Properties predicted by machine learning for possibly hypothetical materials

Q: What does ML-r2SCAN meta-GGA give for In4Pt2GaGe (P-6m2)?
A: The formation energy is -0.35 eV per atom.

Q: What does ML-r2SCAN+U give for Rb2WF7 (C2/c, monoclinic)?
A: The formation energy is -2.97 eV per atom.